Surrogate-model predictions

cubic MgAg (110) on a tetragonal Sr4P2O (001) substrate
functional: ML-estimated r2SCAN+rVV10
remark: this method failed a lab check: work of separation
W_sep: 1.06 J/m2

Pd(001) on C(111) (diamond structure)
functional: ML-estimated r2SCAN+rVV10
remark: this method failed its lab check
W_sep: 2.19 J/m2

hexagonal Hf5Si3 (10-10) on a cubic Ge (100) substrate
functional: ML-estimated r2SCAN+rVV10
remark: this method failed a lab check: work of separation
W_sep: 2.82 J/m2

Pm-3m KMgF3(100) on P-3m1 Mg3Sb2(0001)
functional: ML-estimated r2SCAN+rVV10
W_sep: 0.66 J/m2

SiO2 (001) (P41212) on a cubic HfO2 (110) substrate
functional: ML-estimated r2SCAN+rVV10
W_sep: 2.88 J/m2

tetragonal Ni2B (101) on an orthorhombic AlGaN2 (110) [wurtzite (10-10)] substrate
functional: ML-estimated r2SCAN+rVV10
remark: this method failed a lab check: work of separation
W_sep: 2.65 J/m2

tetragonal ZrS (001) on a tetragonal Sr2TiO4 (001) substrate
functional: ML-estimated r2SCAN+rVV10
remark: this method failed a lab check: work of separation
W_sep: 0.49 J/m2

AlB2-type YSi2 (10-11) on an orthorhombic Ge2ON2 (100) substrate
functional: ML-estimated r2SCAN+rVV10
remark: this method failed a lab check: work of separation
W_sep: 2.54 J/m2

hexagonal Ti2InN (0001) on a tetragonal ZrH2 (101) substrate
functional: ML-estimated r2SCAN+rVV10
W_sep: 3.21 J/m2

cubic ZnAl2O4 (110) on a cubic KZnF3 (110) substrate
functional: ML-estimated r2SCAN+rVV10
W_sep: 2.22 J/m2

Hf (0001)/litharge-structured PbO (001)
functional: ML-estimated r2SCAN+rVV10
remark: this method failed a lab check: a work of adhesion's change between two substrates
W_sep: 0.88 J/m2

β-Mo2N (100) on a hexagonal Hf3Al3C5 (0001) substrate
functional: ML-estimated r2SCAN+rVV10
W_sep: 3.11 J/m2

Pm-3m SrMg(111) on Pnma Ni3B(010)
functional: ML-estimated r2SCAN+rVV10
W_sep: 2.95 J/m2

ε-Cu15Si4 (100) on a bcc Li (100) substrate
functional: ML-estimated r2SCAN+rVV10
W_sep: 2.12 J/m2

trigonal Ge2Sb2Te5 (0001) on a cubic Cs2PtCl6 (111) substrate
functional: ML-estimated r2SCAN+rVV10
W_sep: 0.25 J/m2

L12 VRh3 (100) on a tetragonal Pd4Se (110) substrate
functional: ML-estimated r2SCAN+rVV10
W_sep: 4.63 J/m2

zircon-type HfSiO4 (100) on a δ-ZnCl2 (110) substrate
functional: ML-estimated r2SCAN+rVV10
W_sep: 0.66 J/m2

R-3m RbSmO2(0001) on Fd-3m Ge(111)
functional: ML-estimated r2SCAN+rVV10
W_sep: 0.5 J/m2

cubic BP (110) on a tetragonal MgF2 (110) substrate
functional: ML-estimated r2SCAN+rVV10
W_sep: 0.41 J/m2

tetragonal Ni2B (101) on a cubic LaCd (100) substrate
functional: ML-estimated r2SCAN+rVV10
W_sep: 3.67 J/m2

P6/mmm TiB2(0001) on Pa-3 PdSb2(111)
functional: ML-estimated r2SCAN+rVV10
W_sep: 3.52 J/m2

P63/mmc Ti2AlN(0001) on P-3m1 La2O2Se(0001)
functional: ML-estimated r2SCAN+rVV10
remark: this method failed a lab check: work of separation
W_sep: 1.92 J/m2

orthorhombic GeS (100) on a tetragonal RbAgO (110) substrate
functional: ML-estimated r2SCAN+rVV10
W_sep: 0.39 J/m2

hexagonal VB2 (10-11) on a defect chalcopyrite ZnAl2Se4 (100) substrate
functional: ML-estimated r2SCAN+rVV10
remark: this method failed a lab check: work of separation
W_sep: 0.67 J/m2

Pnnm Pd2B(101) on Pm-3m TmMg(110)
functional: ML-estimated r2SCAN+rVV10
W_sep: 3.65 J/m2

tetragonal NbTe4 (111) on a trigonal Hf2N2S (0001) substrate
functional: ML-estimated r2SCAN+rVV10
remark: this method failed a lab check: work of separation
W_sep: 0.49 J/m2

rhombohedral Al4C3 (0001) on a brownmillerite Ba2In2O5 (100) substrate
functional: ML-estimated r2SCAN+rVV10
W_sep: 1.45 J/m2

TiN (001)/sinoite-structured Si2N2O (010)
functional: ML-estimated r2SCAN+rVV10
remark: this method failed its lab check
W_sep: 1.82 J/m2

F-43m CdTe(110) on Pm-3m Na3OCl(110)
functional: ML-estimated r2SCAN+rVV10
W_sep: 0.65 J/m2

hexagonal CuS (0001) on a trigonal Ag2BaS2 (0001) substrate
functional: ML-estimated r2SCAN+rVV10
remark: this method failed a lab check: work of separation
W_sep: 0.86 J/m2

P-6m2 WC(11-20) on F-43m CuCl(111)A
functional: ML-estimated r2SCAN+rVV10
remark: this method failed a lab check: work of separation
W_sep: 1.1 J/m2

Tl(0001) on Nb2C(0001) (anti-CdI2 structure)
functional: ML-estimated r2SCAN+rVV10
remark: this method has passed no lab check, and failed one on pairs that react
W_sep: 2.35 J/m2